{"compound": "C4H4KN3O5", "space_group": "I4/mcm, No. 140", "system": "N self-interstitial, Δμ at the growth limit of lowest defect ΔHf", "method": "ML-r2SCAN with HSE06 band edges", "remark": "further charges may be stable", "defect formation energy E^f for a mid-gap Fermi level [eV]": 3.5}
{"compound": "AcLaNbVO8", "space_group": "C2/c", "method": "ML-HSE", "predicted VBM–CBM gap [eV]": 5.0}
{"compound": "PtF4 (platinum(IV) fluoride)", "space_group": "I4/mmm, No. 139", "method": "ML-r2SCAN+rVV10", "effective mass (holes) [m0]": 4}
{"compound": "P63/mmc Co(0001) on I-4 Cu2ZnSnS4(100)", "method": "ML-r2SCAN+rVV10", "remark": "this method failed a lab check", "work of separation (WoS) [J/m2]": 2.0}